Neural-network predictions for materials that may not exist:

a-Co35Si53Zr12 by ML-DFT (r2SCAN) (remark: a learned potential made the glass; the modulus is about 15% above a fully relaxed glass's) → Young's modulus 171 GPa
Co2Ni3P3 [I4/mmm, no. 139], interstitial Ni (Ni_i) diffusion, path: the easiest by ML-r2SCAN+rVV10 on a learned potential's paths → migration barrier 0.69 eV
(001) Cs3BS3 surface [C2/c, no. 15], from the bulk band edges by ML-hybrid DFT (HSE06) → ionization energy 3.90 eV
LaPtNbO6 [P-1, no. 2] by ML-DFT (r2SCAN) → estimated band gap 1.97 eV
Ni3Zn2B [P4_132, no. 213] by ML-DFT (r2SCAN) → bulk modulus 190 GPa
Ti6Co4Te12Ir3Ru2 [C2/m, no. 12] by ML-r2SCAN+rVV10 → formation energy -0.50 eV/atom
TeHf2O6 [C2/c, no. 15] by ML-r2SCAN+U and HSE06 → static dielectric constant 22.8
(131) YGaO3 surface [Cmcm, no. 63] by ML-DFT (r2SCAN) → ionization energy 6.12 eV
tristrontium dinitride [Pmc2_1, no. 26] by ML-r2SCAN+rVV10 (remark: without LO-TO splitting) → highest zone-center phonon frequency 436 cm-1
Mg2CdBi2 [P3m1, no. 156] by ML-r2SCAN+rVV10 → plasma frequency 1.73 eV
(100) ZrCu2 surface [Cmmm, no. 65] by ML-RPBE → adsorption energy of CO by RPBE -1.84 eV
La2AuIr4P3 [P-4m2, no. 115] by ML-DFT (r2SCAN) → plasma frequency 2.99 eV
Ba3Gd4O9 [R3, no. 146] by ML-hybrid DFT (HSE06) → electronic permittivity 3.78
Sc2ZrZn6 [P6/mmm, no. 191] by ML-DFT (r2SCAN) → shear modulus 64 GPa
GaAs0.3125Sb0.6875/Cd0.625Mg0.375S0.25Se0.1875Te0.5625 on GaAs0.3125Sb0.6875(001) by ML-HSE06+SOC (remark: this method failed a lab check) → hole barrier from the first layer into the second 0.97 eV
KF(100) (Fm-3m)/BiVO4(110) (C2/c) by ML-r2SCAN+rVV10 (remark: this method failed a lab check) → work of separation 0.40 J/m²
SrAlSiN3 [Cc, no. 9], Mg replacing Al by ML-hybrid DFT (HSE06) (remark: further charges may be stable) → transition level above valence band (0/-1) 0.58 eV
ordered K0.5Li0.5Ba0.5Ca0.5H3 [F-43m, no. 216] by ML-DFT (r2SCAN) → mean electron effective mass 0.57 m_e
BaEu(OH)2I2 [P3m1] by ML-DFT (r2SCAN) → mean electron effective mass 0.38 m_e
lithium chlorate [I222, no. 23] by ML-DFT (r2SCAN) → bulk modulus 23.0 GPa
CaCd7Te8 [F-43m, no. 216] by ML-HSEsol (remark: without LO-TO splitting) → highest zone-center phonon frequency 198 cm-1
ordered SrTe0.75S0.25 [P2/c, no. 13] by ML-r2SCAN and r2SCAN+rVV10 → electronic permittivity 5.14
GaP(001)/CoSn2 interface by ML-DFT (r2SCAN) → interface energy 0.78 J/m²
Ca3SeO6 [R-3, no. 148] by ML-DFT (r2SCAN) → hole mass 4.9 m_e